Estimates, from a fitted model

# ML-estimated direct gap E_g^d [electron volts]; ML-estimated fundamental gap [eV]; ML-estimated Debye temperature [K]; ML-estimated static dielectric constant ε(0); ML-estimated thermal conductivity κ [W/(m K)]
SrSiMn6As2N4 | 0.9 0.70 410 19 2.83
Sc0.72Ga0.28N | 2.9 2.19 690 38 7.2
P4FeGe4 | 1.0 0.94 470 24 5.0
Bi2AuSeBr7 | 1.8 1.70 120 17 0.352
Ni(SiAs)3 (P21) | 1.1 0.84 400 21 5.0
Si0.1Ge0.9Au0.01Te (R3m) | 0.42 0.72 210 80 1.25
CoMnO2 | 2.8 3.00 470 15 6.5
Tl3HS | 1.3 1.20 92 32 2.23
BeZrN2 | 2.8 2.74 700 30 12.6
CeS0.75Se1.2 | 1.0 1.18 260 20 1.45
Tl2Al2SeS3 | 2.3 2.54 180 24 0.75
Al0.1Ga1.9O3 | 5.2 5.06 570 11 8.0
Cl3N | 3.8 3.74 160 3.9 1.58
Pr5Al5InGaAs12 | 1.1 0.91 290 22 1.52
CsGeN | 2.2 1.85 200 11 1.97
Ba0.55Ca0.45GeO3 (Pm-3m) | 3.1 2.97 610 24 5.3
La2HgTe4 | 0.9 0.93 160 19 0.69
Sn0.95Ge0.05S (Pnma) | 1.3 1.12 220 29 1.17
KTi2O4 | 1.7 1.19 530 21 2.71
Cs3BiTeCl10 | 3.7 2.76 140 9 0.321
ZnCdP2O7 | 5.8 5.38 430 9 2.48
Ga6Sb5Te | 0.9 0.74 260 16 8.2
EuLu0.9Sc0.1CuSe3 | 1.6 1.69 210 15 1.21